## AgGeBiSe3 in Cc, No. 9
ML-HSEsol results
predicted electronic band gap: 1.1 eV

## a-Sc0.8In0.2O1.5 deposited on GaN
ML-r2SCAN with hybrid band edges results
remark: a learned potential made the glass; this method failed a lab check
electron injection barrier: 0.7 eV

## AlGaN (Al fraction 0.9375)/In0.0625Al0.5Ga0.4375N heterojunction, strained to Al0.6875Ga0.3125N (0001)
ML-HSE06 + SOC results
remark: this method failed a lab check
hole barrier from Al0.9375Ga0.0625N into In0.0625Al0.5Ga0.4375N: -0.5 eV

## O-terminated diamond(001) contacted by SnP3
ML-r2SCAN with HSE06 band edges results
remark: this method failed a lab check
electron barrier height: 2.8 eV

## SrMg2O3 in Cmc21, No. 36
ML-HSE06 results
predicted electronic band gap: 4.9 eV

## cubic NaBr(100) on spinel ZnCr2O4(100)
ML-r2SCAN+rVV10 results
remark: this method failed a lab check
ideal work of separation: 0.9 J m⁻²

## Cs4ZnTeS2 in P212121, No. 19, (110)-oriented surface, from the bulk band edges
ML-HSE06 results
ionization energy: 3.5 eV

## Y2Hf2O5Se2 in I4/mmm, No. 139, Se-site Cl
ML-r2SCAN with HSE06 band edges results
remark: further charges may be stable
(+1/0) defect level above the top of the valence band: 3.0 eV